Estimated by a model fitted to DFT

compound & symmetry & case & method & remark & result \\
\hline
alpha-Al2O3 & R-3c & complex of Fe at an Al site and Ga in place of one Al atom & surrogate HSE06 & - & fixed-charge binding energy (q = -3) -0.44 eV \\
HfZrO4 & Pc & Y_Hf-Cu_i pair, an ordered alloy & surrogate HSE06 & - & defect-pair binding energy for Y_Hf(0) + Cu_i(+2) → Y_Hf–Cu_i(+2) 0.5 eV \\
β-Si3N4 & - & Li on Si's site next to P on Si's site & ML-predicted HSE06 & shallow levels aren't counted & ε(+1/0) measured down from the conduction band edge 5.37 eV \\
rhombohedral LiTaO3 & - & +3 state of La on interstitial sites & ML-predicted r2SCAN & - & migration enthalpy 3.06 eV \\